# Surrogate-model predictions for possibly hypothetical materials (not calculations)

According to ML-r²SCAN, Sc5Cu4Zn (space group P4/mmm) has an interband ε2 (3 eV) of 8.1.
At the ML-r²SCAN level, Sc5Ti4B3As2 (space group I-43d) shows an interband ε2 (3 eV) of 12.6.
At the ML-r2SCAN+rVV10 level, Ba2P (space group P-3m1) shows an interband ε2 (3 eV) of 7.26.
At the ML-r²SCAN level, MgTaTi2 (space group P4mm) shows an interband ε2 (3 eV) of 14.3.
According to ML-r²SCAN, La2PtCu3Al4 (space group P-4m2) has an interband ε2 (3 eV) of 7.62.
According to ML-r²SCAN, CaPd3Pt2 (space group P6/mmm) has an interband ε2 (3 eV) of 9.9.
According to ML-r²SCAN, Sc2InAl2 (space group Cmmm) has an interband ε2 (3 eV) of 14.7.
At the ML-r²SCAN level, Pd6Ga8Al (space group R-3) shows an interband ε2 (3 eV) of 14.0.
At the ML-r²SCAN level, NiRu2B2 (space group P4/mbm) shows an interband ε2 (3 eV) of 16.3.
At the ML-r²SCAN level, LaMg2Pt2 (space group I4/mmm) shows an interband ε2 (3 eV) of 11.4.
At the ML-r²SCAN level, Ca11V (space group P2/m) shows an interband ε2 (3 eV) of 2.40.
According to ML-r²SCAN, Mg5PdIn2 (space group I4/mmm) has an interband ε2 (3 eV) of 6.37.